Rough figures, taken from calculations and perturbed at random

## monoclinic HfO₂, Mg-on-Hf substitution next to a Si-on-Hf substitution
approximate HSE06 hybrid DFT results
remark: the host may rearrange around Mg_Hf–Si_Hf(+1); a lower state of Mg_Hf–Si_Hf(+1) may be missing
binding energy Eb (Mg_Hf[0] + Si_Hf[+] → (Mg_Hf-Si_Hf)[+], > 0 is attractive): 1.48 eV